# Properties predicted by machine learning for real and hypothetical materials (not first-principles results)

Formula  Method  Remark  n-type barrier height [eV]
interface between Zr2Ni and InGaP2 (110)  ML-r2SCAN with HSE06 band edges  this method failed a lab check  0.8